ML-r2SCAN+rVV10 predicts that amorphous Sb17Ge12Se40Te31 (remark: a learned potential made the glass) has a mass density (ρ) of 5.10 g cm⁻³.

ML-r2SCAN+rVV10 gives amorphous Ba90W10 oxide (remark: a learned potential made the glass) a mass density (ρ) of 5.68 g cm⁻³.

ML-r2SCAN+rVV10 predicts that a-ZrO₂-Ta₂O₅-HfO₂-TiO₂ (21.3 mol% HfO₂, 18.9 mol% TiO₂ and 18.3 mol% Ta₂O₅, balance ZrO₂) (remark: a learned potential made the glass) has a mass density (ρ) of 6.79 g cm⁻³.

ML-r2SCAN+rVV10 predicts that a-As₅₉Se₁₇Te₂₄ (remark: a learned potential made the glass) has a mass density (ρ) of 4.96 g cm⁻³.